ML estimates for real and hypothetical materials (not simulated directly):

With ML-r²SCAN, we obtain for the interface between RhSi and AlGaN2(000-1) an interface energy of 1.7 J/m². Calculations on the interface between V3Si and InAs(001) with ML-r²SCAN yield an interface energy of 0.8 J/m². Calculations on TiSe on SiGe(110) with ML-r²SCAN yield an interface energy of 1.1 J/m². With ML-r²SCAN, we obtain for the interface between PtSn and Ge(110) an interface energy of 0.6 J/m². Calculations on the interface between HfSn and ZnO(10-10) with ML-r²SCAN yield an interface energy of -2.5 J/m². Calculations on the interface between TiN and InAlAs2(001) with ML-r²SCAN yield an interface energy of 1.6 J/m². With ML-r²SCAN, we obtain for the interface between TaCr2 and Ga2AsSb(001) an interface energy of 1.0 J/m². Calculations on the interface between Y3Ge5 and GaSb(001) with ML-r²SCAN yield an interface energy of 0.1 J/m². Calculations on the interface between Er3Si5 and N-terminated diamond(001) with ML-r²SCAN yield an interface energy of 1.8 J/m². Calculations on the interface between TaRh3 and Si(111), with segregated N with ML-r²SCAN yield an interface energy of -0.9 J/m². With ML-r²SCAN, we obtain for Hf5Si3 on H-terminated diamond(110) an interface energy of 1.1 J/m². Calculations on the interface between Co2Si and InP(110) with ML-r²SCAN yield an interface energy of 1.4 J/m². Calculations on the interface between FeSn and InAlAs2(001) with ML-r²SCAN yield an interface energy of 1.3 J/m². With ML-r²SCAN, we obtain for the interface between YSn3 and In2AsP(001) an interface energy of -0.1 J/m². Calculations on the interface between Er5Si3 and AlN(10-10) with ML-r²SCAN yield an interface energy of 1.5 J/m². With ML-r²SCAN, we obtain for α-FeSi2 on β-Ga2O3(010) an interface energy of 0.8 J/m². Calculations on the interface between IrO2 and Ga2AsSb(110) with ML-r²SCAN yield an interface energy of -2.2 J/m². With ML-r²SCAN, we obtain for the interface between VSi2 and InAs(110) an interface energy of 1.7 J/m². With ML-r²SCAN, we obtain for Hf2Ga3 on AlGaAs2(110) an interface energy of 0.9 J/m². Calculations on the interface between Y5Sn3 and Ge(111) with ML-r²SCAN yield an interface energy of -0.3 J/m². Calculations on PdBi2 on 6H-SiC(000-1) with ML-r²SCAN yield an interface energy of 1.4 J/m². Calculations on the interface between Hf2Ni and AlP(110) with ML-r²SCAN yield an interface energy of 0.2 J/m². Calculations on the interface between WB and AlGaAs2(001) with ML-r²SCAN yield an interface energy of 2.0 J/m². With ML-r²SCAN, we obtain for the interface between Sc5Sn3 and In2AsP(001) an interface energy of -0.9 J/m². With ML-r²SCAN, we obtain for Ir2P on GaAs(110) an interface energy of 0.9 J/m². With ML-r²SCAN, we obtain for the interface between YB12 and AlAs(001) an interface energy of 1.7 J/m². With ML-r²SCAN, we obtain for C49-TiSi2 on AlN(10-10) an interface energy of 2.1 J/m². Calculations on CoSn2 on SiGe(110) with ML-r²SCAN yield an interface energy of 0.7 J/m². With ML-r²SCAN, we obtain for Sc5Si3 on AlSb(001) an interface energy of 0.3 J/m². Calculations on the interface between FeB4 and ZnO(10-10) with ML-r²SCAN yield an interface energy of 1.7 J/m². Calculations on the interface between HfAl3 and O-terminated diamond(001) with ML-r²SCAN yield an interface energy of -3.6 J/m². With ML-r²SCAN, we obtain for the interface between Rh and GaAs(001) an interface energy of 0.0 J/m².